Machine-learning estimates, not calculations

Calculations on Ta2Ni(110) (I4/mcm) grown on Lu(10-10) (P63/mmc) with ML-estimated r2SCAN+rVV10 yield a work of separation per unit area of 3.92 J/m^2.
Calculations on Ag(001) bonded to TiO2(001) (anatase type) with ML-estimated r2SCAN+rVV10 (remark: this method failed a lab check: a work of adhesion's change between two substrates) yield an interface separation energy of 0.76 J/m^2.
With ML-estimated r2SCAN+rVV10, we obtain for I4/m Nb5Se4(110) on Pnma Ni2Si(101) a work of separation per unit area of 1.93 J/m^2.
Calculations on Nb3Sn(111) (Pm-3n) grown on HfSe2(0001) (P-3m1) with ML-estimated r2SCAN+rVV10 (remark: this method failed a lab check: work of separation) yield a work of separation per unit area of 1.37 J/m^2.